Machine-learning estimates, not calculations

4H-SiC, 1NN complex of substitutional P on the Si site with Br at a site normally held by C by ML-HSE06 (remark: shallow levels aren't counted) -> +1/0 level below the conduction band minimum 0.71 eV
bixbyite Y2O3, N_O-Na_Y pair by surrogate HSE06 -> binding energy (positive if they attract) (Fermi level at the conduction band's bottom) -0.84 eV
MoS2, O interstitial in the -2 charge state, bulk 2H by ML-estimated HSE06 -> hopping barrier for long-range diffusion 1.51 eV
wurtzite ZnO (P63mc), substitutional S on the O site adjacent to the Mn-on-Zn substitution by ML-HSE06 (remark: shallow levels aren't counted) -> +1/0 level below the conduction band minimum 1.42 eV